Estimates, from a fitted model

ML-estimated Poisson's ratio σ
Ba₂Mg₃F₁₀ = 0.27
PtBr4 = 0.28
Ta₅GeB₂ = 0.22
LiBa₄Cr₂N₇ = 0.30
Ca₀.₉Sr₀.₁Mg₂ = 0.22
Ni₄Sn₉.₂₆Sb₂.₇₄ = 0.30
MoNbV₀.₂W₀.₈ = 0.34
Ca3La6ZnAl6S22 = 0.28
Sr₄GeH₂O₃ = 0.24